We used a machine-learned model to estimate what the named method would give for every value below; these are not calculations or measurements. Some random noise has been added.

Evaluating the best-site segregation energy (interface minus semiconductor interior) for the N interstitial located at the Si(110)/GdSi2 boundary (remark: an idealized interface) with ML-predicted r2SCAN gives about -3.0 eV.
The ML-predicted r2SCAN result for the interface segregation energy (lowest-energy interface site minus semiconductor bulk site) of ScRh on SiGe(110) with the Pd_i defect at the interface (remark: an idealized interface) is -1.4 eV.
Note on substitutional As at the Os/SiGe(001) interface (remark: an idealized interface): segregation energy (negative when the best interface site is more stable than a site inside the semiconductor) with ML-predicted r2SCAN is -0.6 eV.
Evaluating the interface segregation energy (lowest-energy interface site minus semiconductor bulk site) for an interface between PdGe and Ge(111) containing an interstitial Pt atom (remark: an idealized interface) with ML-predicted r2SCAN gives -1.67 eV.
For the interfacial work of separation of Au(111) on rock salt-type NaF(001) with Ti at a dose of 1.1e15 cm^-2 between them (remark: this method failed a lab check: a work of adhesion's change between two substrates), ML-predicted r2SCAN+rVV10 yields about 1.20 J/m².
The entry for a single Sb atom replacing Si in the interfacial region of HfGa3/Si(110) (remark: an idealized interface) records the ML-predicted r2SCAN segregation energy as -0.6 eV.
Using ML-predicted r2SCAN, we find that the dopant segregation energy (positive if the dopant prefers the semiconductor interior to every interface site) for the Au (fcc)/Ge(111) interface with interstitial Fe (remark: an idealized interface) is -1.7 eV.
Note on an interstitial Na atom as a nearest neighbour of a single Zn interstitial in germanium: neutral-pair binding energy with ML-predicted HSE06 is about 0.7 eV.
Next is the nearest-neighbour pair of one S atom in an interstitial position and substitutional W on the Ge site in SiGe, where ML-predicted HSE06 puts the binding energy (separated minus paired, all defects neutral) at about 1.5 eV.
If ML-predicted HSE06 is used for the Zn interstitial paired with the O_Si substitutional defect at nearest-neighbour distance in SiGe (F-43m) (remark: all defects neutral), the resulting defect-pair binding energy is 3.38 eV.
The ML-predicted HSE06 functional places the incremental binding energy (separate cluster and interstitial minus the combined complex, all neutral) for the defect in Si made by adding Sc at an interstitial site to a vacancy decorated with one B on adjacent substitutional sites at 4.3 eV.
When the N_i defect at the boundary between Ge(110) and a film of FeGe (remark: an idealized interface) is treated with ML-predicted r2SCAN, the segregation energy (energy change on moving the dopant from inside the semiconductor to its most stable interface site) is -1.79 eV.
Result for α-Al2O3 with the Li interstitial sitting right next to Ba substituting for Al, ML-predicted HSE06 level, binding energy (separated minus paired, all defects neutral): about 6.6 eV.
Modelling the interface between CuZn(110) and MgO(110) (rock salt structure) containing S at 0.83 monolayer coverage (remark: this method failed a lab check: a work of adhesion's change between two substrates) with ML-predicted r2SCAN+rVV10, one finds that the work of adhesion (energy per area to part the interface into relaxed surfaces, leaving the impurity where the energy is lower) is about 0.9 J/m2.
Here the pair stabilization energy (energy saved by combining two neutral defects into a neutral complex) for the 1NN complex of Al at a site normally held by Si with one Pd atom in an interstitial position in silicon is given by ML-predicted HSE06 as 1.5 eV.
In the ML-predicted r2SCAN description of an extra vanadium atom between lattice sites at the buried interface of Yb-covered Ge(111) (remark: an idealized interface), the interfacial dopant segregation energy is -2.60 eV.
